Estimates from a network trained on simulations:

We ran ML-r²SCAN+U on triclinic NiH3F6 in P-1, #2 and found that its energy separation to the next conduction band of the same spin is 2.15 eV.
When monoclinic NaUC2O6 in C2/c, #15 is calculated with ML-DFT (r2SCAN), the energy separation to the next conduction band of the same spin is 0.02 eV.